Rough figures, taken from calculations and perturbed at random

approximate HSE06 gives P on N's site next to a vacancy of N in wurtzite GaN (P63mc) a pairing energy (P_{N}^{0} + v_{N}^{3+} → (P_{N}–v_{N})^{3+}, positive = bound) of 0.31 eV.
approximate HSE06 predicts that substitutional B adjacent to interstitial Li in diamond cubic Si has a pairing energy (Fermi level in the middle of the gap, positive = bound) of 0.33 eV.